Surrogate-model predictions

Calculations on the Ba_Ge-N_i pair in alpha-quartz GeO2 (P3121) with estimated HSE06 yield a binding energy (positive if they attract) (between neutral defects) of 3.31 eV.

With surrogate HSE06, we obtain for a complex of a Ti_Zn substitution and a Cl_i interstitial in wurtzite ZnO (P63mc) a charge-neutral pair binding energy of 0.07 eV.

Calculations on Pd on Si's site next to Ti on Si's site in diamond cubic Si with ML-HSE06 (remark: shallow levels aren't counted) yield a transition level above valence band (+2/+1) of 0.03 eV.

Calculations on Ge migration by the interstitial mechanism in GaN (P63mc) (wurtzite, charge 0) with surrogate r2SCAN yield an activation energy for migration of 1.21 eV.

With ML-r2SCAN, we obtain for substitutional Ta on the Au sublattice diffusing with a Au vacancy in Au (Fm-3m) (fcc) an energy barrier for diffusion (excluding formation) of 1.19 eV.

With estimated HSE06, we obtain for a complex of aluminum replacing an indium atom and calcium substituting for indium in bixbyite In2O3 (Ia-3) (remark: shallow levels aren't counted) a transition level for +1/0 relative to the VBM of 0.5 eV.

Calculations on the nearest-neighbour pair of As substituting for O and interstitial Cu in rock-salt MgO with ML-estimated HSE06 (remark: shallow levels aren't counted) yield a transition level above valence band (0/-2) of 6.15 eV.

With estimated HSE06, we obtain for the nearest-neighbour pair of the C interstitial and the Cl interstitial in 4H-SiC (P63mc) a binding energy with pair and constituents neutral of 3.08 eV.

Calculations on B on the C sublattice directly beside the C monovacancy in C (Fd-3m) with surrogate HSE06 yield a pair binding energy (B_C(-1) + v_C(+1) → B_C–v_C(0)) of 3.13 eV.

With surrogate r2SCAN, we obtain for the +2 state of interstitial Ni in InGaAs2 (P-4m2) (ordered zinc-blende) an energy barrier for diffusion (excluding formation) of 0.53 eV.

With surrogate HSE06, we obtain for Y on Al's site next to interstitial N in α-Al2O3 (remark: shallow levels aren't counted) a (+3/+2) level measured from the valence band maximum of 0.36 eV.

Calculations on substitutional P on the Ca site immediately neighbouring one W atom in place of a host Ca atom in CaF2 (Fm-3m) with ML-estimated HSE06 (remark: shallow levels aren't counted) yield a -1/-2 level relative to the VBM of 7.78 eV.